## tetragonal YGa2Al2 (I4/mmm, no. 139)
ML-r²SCAN results
bulk modulus: 82 GPa